Estimates, from a fitted model

For each compound: ML-estimated band gap [eV]; ML-estimated atomic volume [Å³/atom]; ML-estimated thermal conductivity k [W/(m K)]
RbEuPSe₄ | 1.93 30.5 0.91
CaMgGe0.08Si1.92O6 | 7.65 10.98 5.3
NaGa0.8Al0.2H2SiO5 | 5.93 11.00 2.30
Ta2Sc4Cu3O14 | 2.40 11.07 3.47
yttrium aluminum nitride Y₀.₀₆Al₀.₉₄N | 5.40 10.82 12.5
potassium cesium samarium sulfide K₀.₂Cs₀.₈SmS₂ (R-3m, No. 166) | 3.52 29.6 1.65
GaP0.04As0.96 | 1.45 22.5 18.9
Gd(AlS₂)₃ | 2.89 20.7 1.39
Li₃In₃SiSe₈ | 2.46 25.0 1.51
Pnma BiSeCl | 1.56 27.4 0.92
calcium titanium tin oxide Ca₃Ti₁.₉₉Sn₀.₀₁O₇ | 3.47 11.87 2.38
BiSBr₀.₃₉Cl₀.₆₁ | 1.85 25.8 0.77
CuCS₂ | 2.87 17.92 2.30
strontium tantalum niobium oxide Sr₀.₅Ta₀.₄Nb₀.₆O₃ | 3.44 13.18 1.91
Al0.1Cu0.9Sb0.1S0.9 | 1.19 17.61 0.79
Al2GaSb3 | 1.35 28.9 16.3
HoTaS₀.₇₅O₃.₂₅ | 3.00 14.08 2.52
dysprosium(III) hydride (DyH₃) | 2.55 9.58 6.5
AsGaMg₀.₈₅S₅Zn₀.₁₅ | 2.60 23.2 1.60
lanthanum copper fluoride La₂Cu₃F₁₂ | 4.04 12.74 1.59
Ag₂In₂GeS₅.₈₈Se₀.₁₂ | 2.24 23.1 0.73
CdCu₂GeSe₁.₈₄S₂.₁₆ | 1.71 21.3 1.68
Ga₀.₂₆In₀.₇₄P₀.₇Sb₀.₃ | 1.07 26.3 5.7
CuSbP₂Se₈ | 1.36 25.5 1.31
SiAsS | 1.85 22.8 4.79
GdNi₂O₆Sb | 2.92 11.47 4.45
barium bismuth telluride Ba₂Bi₂Te₅ | 0.50 36.9 0.79
barium magnesium zinc antimonide BaMg₀.₂Zn₁.₈Sb₂ | 0.18 27.9 1.19
potassium lithium arsenide K₁.₅Li₁.₅As | 1.35 26.1 2.16
SrGeAg₂Se₄ | 1.38 25.3 0.51
Rb4CuSb2Cl12 | 1.31 29.6 0.477
Ba3La2O6 | 4.48 19.77 1.21